Ag2Nb3AsS6(111) surface (space group Amm2) by ML-RPBE => adsorption energy of OH by RPBE -0.29 eV
Zr2Fe2In(201) surface (space group P4/mbm) by ML-RPBE => adsorption energy of N by RPBE -1.64 eV